- rhombohedral elemental antimony (Sb) [R-3m], dilute Au dopant: ML-r2SCAN+rVV10 ΔH_sol (elemental solute reference) 0.6 eV
- fcc elemental gallium, dilute Sc dopant: ML-r²SCAN ΔH_sol (elemental solute reference) -1.5 eV
- body-centered cubic nickel, dilute Mn dopant: ML-r²SCAN ΔH_sol (elemental solute reference) -0.5 eV
- V [P63/mmc], dilute Pd solute: ML-r²SCAN ΔH_sol (elemental solute reference) -0.7 eV